These calculated values have been blurred a little, so none is exact

[approximate HSE06] β-Si₃N₄, Al–Hf defect pair (Al_Si–Hf_Si): (0/−1) level relative to the valence band maximum = 0.51 eV
[approximate HSE06] monoclinic ZrO₂ [P2₁/c, monoclinic], Ga–Hf defect pair (Ga_Zr–Hf_Zr): pairing energy (neutral defects, positive = bound) = 0.26 eV